Estimates, from a fitted model

For each compound: ML-estimated volume per atom V₀ [Å³]; ML-estimated highest phonon frequency [cm⁻¹]; ML-estimated bulk modulus B [GPa]
CuLa₂O₆Ti is 12.16, 713, 140
CCl₁₂Ga₂RbSe₂ is 29.2, 795, 9
Sb12Te [R-3m] is 30.7, 154, 39
N₃Rb₃W is 22.5, 962, 34
Cs3NdNb2ZnS9 is 28.6, 459, 25
RbDyH₂C₂SO₉ is 12.80, 2355, 37
K2CuC4N4 is 19.13, 2174, 17
AgAl₂Li is 16.00, 368, 74
CuH₆C₇N₄Cl is 11.26, 3308, 17
La₂Tl is 32.6, 112, 44
B₆INa₂O₁₀Rb is 13.40, 1545, 48
AuBrCl₄Sb₂Se₂ is 27.5, 329, 20
P₃Pr₂Zn is 22.6, 327, 77
Mg₀.₂Al₀.₈ is 18.16, 325, 65
Ba₂CuO₆Os is 13.51, 698, 130
CsCu₃Pr₂S₅ is 22.0, 338, 56